Surrogate-model predictions

crystal & space group & case & method & remark & result \\
\hline
o-HfO2 & Pca21 & complex of a S_O substitution and Y in place of one Hf atom & ML-estimated HSE06 & - & binding energy (positive if they attract) (S_O(+4) + Y_Hf(-1) → S_O–Y_Hf(+3)) 0.91 eV \\
wurtzite GaN & - & complex of substitutional Ag on the Ga sublattice and an Y_Ga substitution & estimated HSE06 & shallow levels aren't counted & transition level above valence band (-1/-2) 1.6 eV \\
tetragonal SnO & - & vanadium diffusing interstitially, charge state 0 & ML-estimated r2SCAN meta-GGA & - & migration barrier 0.91 eV \\
beta-Ga2O3 & C2/m & C on O's site next to Fe on Ga's site & estimated HSE06 & - & reaction energy gain for C_O(+4) + Fe_Ga(+1) → C_O–Fe_Ga(+5) 0.16 eV \\
silicon & - & nearest-neighbour configuration of the Li interstitial and Te occupying one Si site & estimated HSE06 & shallow levels aren't counted & E_C − ε(+3/+2) 0.91 eV \\
4H-SiC & - & As_Si-K_i complex & ML-predicted HSE06 & - & pair binding energy for a Fermi level at mid-gap -0.44 eV \\
ZrO2 & P21/c & migration of interstitial Al, monoclinic, charge +3 & ML-predicted r2SCAN & - & activation energy for migration 2.21 eV \\
bixbyite In2O3 & - & interstitial Cr next to interstitial F & ML-estimated HSE06 & - & binding energy (positive if they attract) (Cr_i(+1) + F_i(-1) → Cr_i–F_i(0)) 0.69 eV \\
GeO2 & - & Pt on interstitial sites in charge state 0, rutile & ML-estimated r2SCAN & - & rate-limiting migration barrier 0.89 eV \\
wurtzite ZnO & - & Cl at an interstitial site directly beside substitutional Cu on the Zn site & estimated HSE06 & - & binding energy with the Fermi level at the valence band's top 0.21 eV \\
HfSiO4 & I41/amd & substitutional Sc on the Si site next to Fe on the Hf sublattice & surrogate HSE06 & - & charge-neutral pair binding energy 0.96 eV \\
beta-Si3N4 & - & Mn substituting for Si directly beside La on the Si sublattice & ML-predicted HSE06 & - & fixed-charge binding energy for La_Si(-1) + Mn_Si(-2) → La_Si–Mn_Si(-3) -0.95 eV \\
molybdenite (MoS2) & P63/mmc & complex of O substituting for S and the Zn-on-Mo substitution at nearest-neighbour separation & estimated HSE06 & - & defect-pair binding energy for O_S(0) + Zn_Mo(0) → O_S–Zn_Mo(0) 0.38 eV \\
HfZrO4 & Pc & P occupying one O site immediately neighbouring substitutional Si on the Hf site, an ordered alloy & ML-HSE06 & - & charge-neutral pair binding energy 1.65 eV \\
germanium & - & nearest-neighbor pair of a H interstitial and an Au atom occupying a Ge site & ML-HSE06 & - & Fermi-level-dependent binding energy at the valence band's top 0.8 eV \\
zinc-blende GaP & F-43m & single Ba atom replacing Ga in the first coordination shell of a vacancy left by a missing Ga atom & ML-predicted HSE06 & - & neutral-state association energy 1.96 eV \\